Surrogate-model predictions

| compound | case | theory | result |
|---|---|---|---|
| monoclinic ZrO2 | Si-on-O substitution in the first coordination shell of Ge occupying one Zr site | surrogate HSE06 | reaction energy gain for Ge_Zr(0) + Si_O(-2) → Ge_Zr–Si_O(-2) 2.03 eV |
| rutile SnO2 | nearest-neighbor pair of a N_i interstitial and an extra, interstitial copper atom | ML-predicted HSE06 | binding energy, neutral complex from neutral partners 1.72 eV |